Estimated by a model fitted to DFT

We ran estimated r2SCAN+rVV10 on a NbC(100) [Fm-3m]/SrMg₂As₂(0001) [P-3m1] junction (remark: this method failed a lab check: work of separation) and found that its ideal work of separation (W_sep) is 0.93 J m⁻².

We ran estimated r2SCAN+rVV10 on a Nb₃Si(100) [P4₂/n]/PdCu₃(100) [Pm-3m] junction and found that its ideal work of separation (W_sep) is 3.74 J m⁻².

We ran estimated r2SCAN+rVV10 on Zr(0001) on Ta-ended Ta2N(10−11) (ε-Fe2N structure) (remark: this method has passed no lab check, and failed one on pairs that react) and found that its separation work is 4.48 J m⁻².

We ran estimated r2SCAN+rVV10 on a Mo₃B₂(100) [P4/mbm]/Cu₃AsS₄(110) [Pmn2₁] junction (remark: this method failed a lab check: work of separation) and found that its ideal work of separation (W_sep) is 2.99 J m⁻².

We ran estimated r2SCAN+rVV10 on a VH₂(110) [Fm-3m]/Nb₃Sn(100) [Pm-3n] junction and found that its ideal work of separation (W_sep) is 3.35 J m⁻².

When a Nb₃Ge(110) [Pm-3n]/CaZn₂P₂(0001) [P-3m1] junction is calculated with estimated r2SCAN+rVV10 (remark: this method failed a lab check: work of separation), the ideal work of separation (W_sep) is 3.16 J m⁻².

We ran estimated r2SCAN+rVV10 on an Ir(110) [Fm-3m]/Cu(110) [Fm-3m] junction and found that its ideal work of separation (W_sep) is 4.19 J m⁻².

When a LuRh₂(110) [Fd-3m]/Ga₂O₃(01-12) [R-3c] junction is calculated with estimated r2SCAN+rVV10 (remark: this method failed a lab check: work of separation), the ideal work of separation (W_sep) is 2.57 J m⁻².

We ran estimated r2SCAN+rVV10 on a BaNbO₃(111) [Pm-3m]/LaOF(100) [P4/nmm] junction (remark: this method failed a lab check: work of separation) and found that its ideal work of separation (W_sep) is 1.09 J m⁻².

When I4/mmm In(110) on P63/mmc WSe2(0001) is calculated with estimated r2SCAN+rVV10 (remark: this method failed a lab check: work of separation), the ideal work of separation (W_sep) is 0.37 J m⁻².

When P63/mcm Hf5Ge3(10-10) on Fd-3m HfW2(100) is calculated with estimated r2SCAN+rVV10, the ideal work of separation (W_sep) is 4.47 J m⁻².

We ran estimated r2SCAN+rVV10 on a TiIr₃(100) [Pm-3m]/Re(10-10) [P6₃/mmc] junction and found that its ideal work of separation (W_sep) is 6.15 J m⁻².